In place of calculations or measurements, all entries below give a machine-learned model's estimate of what the named method would yield. Some random noise has been added.

According to ML-DFT (r2SCAN), the work of separation (relaxed, with the impurity staying on whichever surface gives the lower energy) for the Rh(001)/BaWO4(001) interface with 3.2 nitrogen atoms per square nanometre (remark: not checked against measurements) equals about 0.4 J m-2.
Using ML-hybrid DFT (HSE06), we find that the E_b (neutral pair from neutral constituents, positive means attraction) for a Cl–Ag defect pair (Cl_i–Ag_Si) in elemental silicon-I is 1.6 eV.
The segregation energy per atom (most stable interface position minus a position inside the semiconductor) that ML-DFT (r2SCAN) assigns to interstitial chlorine in the interfacial region of a-Al2O3/Si3Ge(001) (remark: an idealized interface; a learned potential made the glass) is -2.7 eV.
Entry for the Au(001)-on-Pd2Si(11-21) interface carrying 5.6 atoms of oxygen per square nanometre (remark: not checked against measurements): ML-DFT (r2SCAN) relaxed separation energy per unit area = 0.97 J m-2.
Checked the ML-hybrid DFT (HSE06) sequential binding energy (energy with which the preformed neutral cluster holds one further neutral interstitial) for a vacancy decorated with three Sn on adjacent substitutional sites in Si with interstitial cobalt attached and got 2.0 eV.
In the ML-DFT (r2SCAN) description of platinum at an interstitial site at the plane of contact between ZrSi and Ge(111) (remark: an idealized interface), the bulk-to-interface transfer energy (dopant energy at the best interface site minus that in the semiconductor) is -2.4 eV.
